# ML estimates (not calculations)

ML-r2SCAN run on orthorhombic RbMg5GeB3O10 [Pna21] finished: crystal binding energy relative to isolated atoms = 5.6 eV per atom
ML-r2SCAN run on cubic TcSeS [F-43m] finished: estimated electronic band gap Eg with SOC included = 0.3 eV